Formula  Method  Remark  Result
amorphous As41Te59  ML-r²SCAN+D3  a learned potential made the glass  estimated band gap Eg excluding band-tail states 0.98 eV
Si21.6La18.4O38.4N21.6 glass  ML-DFT (r2SCAN)  a learned potential made the glass  estimated band gap including tail states 3.16 eV
Si24.8Sr15.8O47.5N11.9 glass  ML-DFT (r2SCAN)  a learned potential made the glass  estimated band gap including tail states 3.42 eV
amorphous Ge48Ta46Ti6 oxide  ML-hybrid DFT (HSE06)  a learned potential made the glass  estimated band gap including tail states 4.74 eV
gallium-germanium-selenium-sulfur glass (19 at.% Ga, 45 at.% Ge, 31 at.% Se and 5 at.% S)  ML-r²SCAN+D3  a learned potential made the glass  estimated band gap Eg excluding band-tail states 1.46 eV
amorphous As84Mg16 oxynitride with 27% N  ML-hybrid DFT (HSE06)  a learned potential made the glass  estimated band gap including tail states 3.41 eV
Si-Al-Y-O glass (cation ratio Si:Al:Y = 42:40:18)  ML-DFT (r2SCAN)  a learned potential made the glass  estimated band gap including tail states 4.56 eV
silicon-sulfur glass (26 at.% Si and 74 at.% S)  ML-hybrid DFT (HSE06)  a learned potential made the glass  estimated band gap Eg excluding band-tail states 3.79 eV
amorphous La47Al30Si23 oxide  ML-DFT (r2SCAN)  a learned potential made the glass  estimated band gap including tail states 4.33 eV
amorphous La40Si36Ta24 oxynitride with 27% N  ML-hybrid DFT (HSE06)  a learned potential made the glass  estimated band gap including tail states 3.97 eV
Si23.5Y10.2Ti4.2O44.7N17.4 glass  ML-hybrid DFT (HSE06)  a learned potential made the glass  estimated band gap including tail states 3.52 eV
germanium-selenium-sulfur glass (16 at.% Ge, 11 at.% Se and 73 at.% S)  ML-hybrid DFT (HSE06)  a learned potential made the glass  estimated band gap Eg excluding band-tail states 3.08 eV
Mg-doped SiO2 glass (18 cation % Mg)  ML-hybrid DFT (HSE06)  a learned potential made the glass  estimated band gap including tail states 5.70 eV
amorphous Sb66Mg34 oxynitride with 29% N  ML-DFT (r2SCAN)  a learned potential made the glass  estimated band gap including tail states 2.13 eV
arsenic-selenium glass (15 at.% As and 85 at.% Se)  ML-r²SCAN+D3  a learned potential made the glass  estimated band gap Eg excluding band-tail states 1.61 eV
germanium-arsenic-tellurium glass (12 at.% Ge, 43 at.% As and 45 at.% Te)  ML-r²SCAN+D3  a learned potential made the glass  estimated band gap Eg excluding band-tail states 1.07 eV
germanium-antimony-selenium-sulfur glass (10 at.% Ge, 8 at.% Sb, 62 at.% Se and 20 at.% S)  ML-r²SCAN+D3  a learned potential made the glass  estimated band gap Eg excluding band-tail states 1.62 eV
amorphous Si52Mg48 oxide  ML-hybrid DFT (HSE06)  a learned potential made the glass  estimated band gap including tail states 5.39 eV
amorphous Si76Nb17Sc7 oxide  ML-hybrid DFT (HSE06)  a learned potential made the glass  estimated band gap including tail states 4.93 eV
Si35.1Mg3.5O36.8N24.6 glass  ML-hybrid DFT (HSE06)  a learned potential made the glass  estimated band gap including tail states 4.48 eV
Ga32.6Sc9.7O46.2N11.5 glass  ML-hybrid DFT (HSE06)  a learned potential made the glass  estimated band gap including tail states 3.57 eV
Mg-Sr-Si-Ti-O glass (cation ratio Mg:Sr:Si:Ti = 45:33:13:9)  ML-hybrid DFT (HSE06)  a learned potential made the glass  estimated band gap including tail states 4.72 eV
Sr19.7Si12.6Ti9.6O45.9N12.2 glass  ML-hybrid DFT (HSE06)  a learned potential made the glass  estimated band gap including tail states 3.77 eV
amorphous Al56Si44 oxynitride with 38% N  ML-DFT (r2SCAN)  a learned potential made the glass  estimated band gap including tail states 3.35 eV
Sr-doped SiO2 glass (21 cation % Sr)  ML-hybrid DFT (HSE06)  a learned potential made the glass  estimated band gap including tail states 5.42 eV
cadmium-arsenic-tellurium glass (19 at.% Cd, 13 at.% As and 68 at.% Te)  ML-r²SCAN+D3  a learned potential made the glass  estimated band gap Eg excluding band-tail states 1.06 eV
Ta/Y-doped SiO2 glass (16 cation % Ta and 7 cation % Y)  ML-hybrid DFT (HSE06)  a learned potential made the glass  estimated band gap including tail states 5.37 eV
germanium-silicon-selenium glass (25 at.% Ge, 8 at.% Si and 67 at.% Se)  ML-r²SCAN+D3  a learned potential made the glass  estimated band gap Eg excluding band-tail states 1.75 eV
arsenic-antimony-selenium-sulfur glass (16 at.% As, 11 at.% Sb, 12 at.% Se and 61 at.% S)  ML-r²SCAN+D3  a learned potential made the glass  estimated band gap Eg excluding band-tail states 1.69 eV
GaTe8Se glass  ML-hybrid DFT (HSE06)  a learned potential made the glass  estimated band gap Eg excluding band-tail states 1.19 eV
amorphous Sb26As28S35Se11  ML-r²SCAN+D3  a learned potential made the glass  estimated band gap Eg excluding band-tail states 1.59 eV
silicon-antimony-selenium glass (25 at.% Si, 11 at.% Sb and 64 at.% Se)  ML-hybrid DFT (HSE06)  a learned potential made the glass  estimated band gap Eg excluding band-tail states 2.66 eV